Every entry in this file is a machine-learned estimate of what the listed functional would return, not a calculated or measured result. Some random noise has been added.

As for a complex of La on the Ge sublattice and an extra Cu atom between lattice sites at nearest-neighbour separation in quartz-type GeO2, the pair dissociation energy (energy needed to split the neutral pair into isolated neutral defects) with ML-predicted HSE06 comes out at 5.2 eV.
The entry for an interstitial B atom attached to the vacancy-centred Si4V cluster in Ge records the ML-predicted HSE06 attachment energy (one extra neutral interstitial joining a neutral cluster, positive if bound) as 6.13 eV.
The ML-predicted HSE06 data give the neutral-state binding energy for one Na atom in place of a host Ge atom and the F_i defect in adjacent positions in the Ge lattice as about 2.30 eV.
The ML-predicted HSE06 prediction for the pair binding strength (energy by which the neutral pair lies below its separate neutral constituents) of the nearest-neighbour configuration of the Ru_i defect and the H interstitial in Ge is 2.0 eV.
Modelling rock salt-type TaN(001) coated with Sn(100), with 8.3 atoms of B per square nanometre at the boundary (remark: not checked against measurements) with ML-predicted r2SCAN, one finds that the work of separation (relaxed separated slabs minus the joined interface, per unit area, with the impurity on its preferred side) is 1.2 J/m².
Turning to Cu(001) on rutile-type SnO2(110) with 8.2 atoms/nm² of Cl trapped beneath the film (remark: not checked against measurements), the ML-predicted r2SCAN relaxed interfacial work of separation amounts to 0.0 J/m².
The value we adopt for the ML-predicted HSE06 association energy (energy released on pairing, with all species neutral) of Si (Fd-3m) with Ga on the Si sublattice sitting right next to Te occupying one Si site is 2.1 eV.
Using ML-predicted r2SCAN, we find that the bulk-to-interface segregation energy for substitutional As placed at the ScGa2 (relaxed from COD 1523235)-on-SiGe(001) interface (remark: an idealized interface) is about -1.5 eV.
For the first-neighbour pair formed by C at an interstitial site and Nb at a site normally held by Ge in Ge, the ML-predicted HSE06 binding energy (neutral pair relative to its separate neutral parts, positive if bound) is 2.5 eV.
For interstitial Ni adjacent to a single Ta interstitial in Si (Fd-3m), ML-predicted HSE06 gives the pair binding energy (energy of the isolated neutral defects minus that of the neutral pair) as 1.0 eV.
The ML-predicted HSE06 result for the capture energy (drop in energy on adding one neutral interstitial to the neutral cluster) of the complex formed when one vanadium atom in an interstitial position joins a monovacancy with four Sb substituted in its first shell in silicon is 1.35 eV.
The entry for the O_S substitutional defect and a single C atom replacing S in adjacent positions in the bulk 2H-WS2 lattice records the ML-predicted HSE06 pair binding energy (neutral charge states, negative if unbound) as -0.1 eV.
At the ML-predicted r2SCAN level, the relaxed separation work (lower of the values for leaving the impurity on the film or on the substrate) for the RuAl(110)/rhombohedral perovskite-type LaAlO3(10-14) interface after the addition of 7.4 atoms/nm² of N (remark: not checked against measurements) is 1.5 J/m².
Property: trapping energy (energy released when the neutral cluster binds one more neutral interstitial); system: the complex formed when one W atom in an interstitial position joins the vacancy-dopant cluster BiV in Si (Fd-3m); ML-predicted HSE06 value: about 3.3 eV.
ML-predicted r2SCAN puts the dopant segregation energy (positive if the dopant prefers the semiconductor interior to every interface site) for the Sc5Sn3 (relaxed from COD 8104090)/Si(001) heterointerface hosting the Co interstitial (remark: an idealized interface) at -2.3 eV.
For reference, the ML-predicted HSE06 defect-defect binding energy for the N interstitial as a nearest neighbour of a single B interstitial in rutile SnO2 (remark: all defects neutral) is about 3.14 eV.
Within the ML-predicted HSE06 approximation, the binding energy (drop in energy from two distant neutral defects to one neutral pair) for the Cl interstitial captured by a single Mg vacancy in MgO (Fm-3m) takes the value about 4.7 eV.
